ordered Cd0.2Mg0.8Se [R3m], H_i, in the growth that favours it most | ML-r2SCAN with HSE06 band edges (remark: further charges may be stable) | defect formation energy at the valence band maximum (q = +1): 0.50 eV
Ta3SbP6O24 [R3] | ML-r²SCAN | density of states effective mass of holes: 11.2 m₀
LuBe13 [Fm-3c] | ML-r²SCAN | imaginary dielectric function ε_2 (interband only) at 5 eV: 10.6
Be2V3Si [P63/mmc] | ML-r²SCAN | optical reflectivity R at 450 nm: 53.7 %